Estimated by a model fitted to DFT

ML-DFT-HSE06 predicts that Ta<sub>Hf</sub>–Se<sub>O</sub> in hafnium dioxide (Pca2<sub>1</sub>, no. 29) has a binding energy E<sub>b</sub> for Se<sub>O</sub><sup>0</sup> + Ta<sub>Hf</sub><sup>-4</sup> → (Se<sub>O</sub>-Ta<sub>Hf</sub>)<sup>-4</sup> (energy cost of separating the pair) of 1.06 eV.
surrogate DFT-HSE06 gives Li<sub>i</sub>–Y<sub>La</sub> in hexagonal lanthanum(III) oxide a binding energy E<sub>b</sub> for neutral pair from neutral constituents (energy cost of separating the pair) of 0.21 eV.
surrogate DFT-HSE06 predicts that Se<sub>S</sub>–Se<sub>S</sub> in 2H-tungsten disulphide (P6<sub>3</sub>/mmc, no. 194) has a binding energy E<sub>b</sub> for neutral pair from neutral constituents (energy cost of separating the pair) of -0.1 eV.
ML-predicted DFT-HSE06 gives Ti<sub>Ga</sub>–B<sub>Ga</sub> in monoclinic gallia a binding energy E<sub>b</sub> for B<sub>Ga</sub><sup>0</sup> + Ti<sub>Ga</sub><sup>0</sup> → (B<sub>Ga</sub>-Ti<sub>Ga</sub>)<sup>0</sup> (energy cost of separating the pair) of 0.14 eV.
estimated DFT-HSE06 gives interstitial C next to interstitial O in cubic Y2O3 (Ia-3) a binding energy E<sub>b</sub> for neutral pair from neutral constituents (energy cost of separating the pair) of 3.58 eV.
ML-DFT-HSE06 predicts that Cu<sub>i</sub>–W<sub>Ti</sub> in rutile titania has a binding energy E<sub>b</sub> for W<sub>Ti</sub><sup>+2</sup> + Cu<sub>i</sub><sup>+3</sup> → (W<sub>Ti</sub>-Cu<sub>i</sub>)<sup>+5</sup> (energy cost of separating the pair) of -0.06 eV.
ML-estimated DFT-HSE06 predicts that Sc<sub>Al</sub>–Nb<sub>Al</sub> in wurtzite aluminium nitride has a binding energy E<sub>b</sub> for Fermi level at the conduction band minimum (energy cost of separating the pair) of 0.58 eV.
ML-estimated DFT-HSE06 gives Zn<sub>Hf</sub>–F<sub>O</sub> in hafnium orthosilicate (I4<sub>1</sub>/amd, no. 141) a binding energy E<sub>b</sub> for F<sub>O</sub><sup>+1</sup> + Zn<sub>Hf</sub><sup>-2</sup> → (F<sub>O</sub>-Zn<sub>Hf</sub>)<sup>-1</sup> (energy cost of separating the pair) of 1.44 eV.